The following values are all machine-learning estimates of the named functional's results, rather than calculations or measurements. Some random noise has been added.

The interface segregation energy (referenced to the dopant inside the semiconductor, negative if the best interface site attracts it) obtained with ML-r²SCAN for the Hf_i defect at the buried interface of TaC-covered SiGe(110) (remark: an idealized interface) is -3.64 eV.
The ML-r²SCAN data give the dopant segregation energy (best interface site relative to the semiconductor interior, negative if the interface is preferred) for the Zn_Si substitutional defect in the interfacial region of PdIn/SiGe(001) (remark: an idealized interface) as -1.15 eV.
The ML-r²SCAN number for the dopant segregation energy of Ga occupying one Ge site at the buried interface of Ir (fcc)-covered Ge(001) (remark: an idealized interface) is about -0.59 eV.
The interface segregation energy (lowest-energy interface site minus semiconductor bulk site) for the B_Si substitutional defect at the boundary between Si(001) and a film of ZrGe (remark: an idealized interface), according to ML-r²SCAN, is -0.8 eV.
When the P-on-Si substitution at the interface of Si(110) with an overlayer of Sr5Ge3 (remark: an idealized interface) is treated with ML-r²SCAN, the best-site segregation energy is -1.61 eV.
In ML-r²SCAN, the minimum segregation energy (interface minus semiconductor interior, at the most favourable site) associated with the TaIr3 (relaxed from COD 1538001)/Si(001) interface with substitutional B (remark: an idealized interface) is -0.9 eV.
The ML-r²SCAN prediction for the energy of segregation (dopant at the optimal interface site minus dopant in the semiconductor) of C occupying one Si site in the interfacial region of ErSi (CrB type)/SiGe(001) (remark: an idealized interface) is -1.12 eV.
In the case of the S_i defect placed at the a-Zr0.7La0.3O1.85-on-Si(001) interface (remark: an idealized interface; a learned potential made the glass), the segregation energy (energy change on moving the dopant from inside the semiconductor to its most stable interface site) from ML-r²SCAN is -1.37 eV.
At the ML-r²SCAN level, the bulk-to-interface segregation energy for an extra O atom between lattice sites at the Si(111) face beneath a layer of Hf5Si3 (Mn5Si3 type) (remark: an idealized interface) is about -0.69 eV.
The interfacial segregation energy obtained with ML-r²SCAN for In substituting for Si at the interface of Ta on Si(110) (remark: an idealized interface) is -1.4 eV.
The segregation energy (best interface site versus semiconductor bulk, negative values favour pile-up) that ML-r²SCAN assigns to As on the Si sublattice at the junction of Hf5Si3 (Mn5Si3 type) and Si(111) (remark: an idealized interface) is -0.9 eV.
